Estimates for ideal, clean interfaces

Q: What does ML-predicted r2SCAN+rVV10 give for Fe(110) on Sc-ended ScB2(0001) (aluminium diboride structure) (remark: this method has passed no lab check, and failed one on pairs that react)?
A: The work of separation is 3.9 J/m².

Q: What does ML-predicted r2SCAN+rVV10 give for Ca(001) on NiSi(011) (MnP structure) (remark: this method has passed no lab check, and failed one on pairs that react)?
A: The work of separation is 2.4 J/m².

Q: What does ML-predicted r2SCAN+rVV10 give for Fm-3m YB12(111) on R-3m Sr3P2O8(0001) (remark: this method failed a lab check: work of separation)?
A: The work of separation is 0.5 J/m².

Task: estimate the ML-predicted r2SCAN+rVV10 result for I4/mmm NbPd3(001) on P-6m2 TaN(10-10).
Answer: work of separation 3.2 J/m²